Properties predicted by machine learning for materials that may not exist.

ML-r2SCAN+rVV10 run on P63mc GaN(0001)A on R-3 In6WO12(0001) (remark: this method failed a lab check) finished: work of separation = 2.26 J/m²
ML-r2SCAN and r2SCAN+rVV10 run on BiInCu₂Te₄ (I4̄, #82) finished: static permittivity = 19.2
ML-r²SCAN run on Zr8Ni3Au (C222) finished: energy of formation = -0.28 eV/atom
ML-r2SCAN+rVV10 run on UTlH₂Br₈ (C2/m, #12) finished: hole mass = 2.66 m_e
ML-r²SCAN run on Ti₆Hf₂N₇ (Cccm, #66), (001) surface finished: surface energy = 1.76 J/m2
ML-r²SCAN run on AgPdNb₆ (Pm3̄, #200), (110) surface finished: surface energy = 2.46 J/m2
ML-r2SCAN+U run on MoCr₂Mn₃O₉ (P6₃/mmc, #194), (101̄0) surface, from the bulk band edges finished: ionization energy = 5.11 eV
an ML model of the study of a defect (r2SCAN+rVV10, against HSE06's band edges, with one trapped carrier's self-interaction removed) run on Bi₅La₃O₈Cl₈ (P3m1, #156), Cr dopant on a Bi site (remark: further charges may be stable) finished: defect's formation energy in mid-gap, under the growth that favours it = 1.40 eV
ML-r2SCAN with HSE06's shift run on In₀.₃₂Se₀.₆₈ glass (remark: a learned potential made the glass; this method failed a lab check) finished: estimated Tauc gap = 1.34 eV
ML-HSE06 run on Ga₂Sr₂O₅ (P2₁/c, #14), O self-interstitial (remark: further charges may be stable) finished: transition level above valence band (0/-1) = 2.30 eV
ML-r2SCAN+rVV10 run on film of cubic carbon(100) on tetragonal Hf₃Te₂(001) (remark: this method failed a lab check) finished: work of separation = 0.82 J/m²
ML-r2SCAN with HSE06 band edges run on MgSiAs2 (I-42d), interstitial Si (remark: further charges may be stable) finished: transition level above valence band (0/-1) = 1.55 eV
ML-r²SCAN run on V₃Rh on a zinc sulfide (001) substrate finished: interface energy = 1.00 J/m²
ML-r2SCAN+rVV10 with HSE06 band edges run on body-centered cubic lithium(100) on top of tetragonal barium titanate (110) (remark: this method failed a lab check) finished: electron barrier = 0.03 eV
ML-r2SCAN+U run on Mg₂SiO₃F₂ (C2/c, #15) finished: estimated band gap = 6.11 eV
ML-r²SCAN run on Bi₀.₈₅B₀.₁₅O₁.₅ glass (remark: a learned potential made the glass) finished: static dielectric constant = 24.4
ML-r²SCAN run on AgBiF₄ (P4/mmm, #123) finished: static permittivity = 26.7
ML-r2SCAN+rVV10 run on lead(001)–α-cristobalite-type silica(001) interface (remark: this method failed a lab check) finished: work of separation = 0.98 J/m²
ML-r2SCAN+U+rVV10 and HSE06 run on VF₅ (Pbcm, #57) finished: static permittivity = 6.00
ML-r2SCAN+rVV10 with HSE06 band edges run on Pb(001) on Bi2O3(010) (bismite structure) finished: electron barrier = 1.12 eV
ML-r2SCAN+rVV10 with HSE06 band edges run on TiN(001) on TiO2-ended SrTiO3(001) (cubic perovskite structure) finished: electron barrier = -0.02 eV
ML-r²SCAN run on Ga₃CsH₈ (Cmcm, #63) (remark: without LO-TO splitting) finished: top optical phonon = 1993 cm-1
an ML model of a dielectric-dependent hybrid with spin–orbit coupling run on Ba0.5Pb0.5TiO3/NaSbO3 on AgNbO3(001) (remark: this method failed a lab check) finished: hole barrier from the first layer into the second = 1.71 eV
ML-r²SCAN run on amorphous SiO2/HfO2 with an oxide layer of 50% B and 50% Ge (remark: a learned potential made the glass; this method failed a lab check; the HfO2 is largely crystalline) finished: threshold shift = -0.146 V
ML-r²SCAN run on Pt₅InSc₇ (Cmcm, #63) finished: plasma frequency = 2.74 eV
an ML model of a learned potential run on As₀.₁₃Sb₀.₂₂Se₀.₆₅ glass finished: density = 4.85 g/cm³
ML-r2SCAN+rVV10 run on bilayer ZrTe₂ (remark: this method failed a lab check) finished: work of separation = 0.323 J/m²
ML-r²SCAN run on hafnium digermanide on an AlGaN₂(101̄0) substrate finished: interface energy = 0.55 J/m²
an ML model of a dielectric-dependent hybrid with spin–orbit coupling run on β-Al₀.₂₅In₀.₅Ga₁.₂₅O₃/β-Ga₁.₇₅Al₀.₂₅O₃ heterojunction, strained to β-Ga₂O₃ (001) (remark: this method failed a lab check) finished: hole barrier from the first layer into the second = 0.18 eV
ML-r²SCAN run on Li3VOS3 (Pnma) finished: mean electron mass = 5.9 m_e
ML-r2SCAN+rVV10 with HSE06 band edges run on I-42d SiO2(110) on I-42m Zr3GeO8(101), fit 2 finished: valence offset (film less substrate) = -0.98 eV
ML-r2SCAN with HSE06 band edges run on NbZn3 on c-BN(110) (remark: this method failed a lab check) finished: electron barrier = 2.84 eV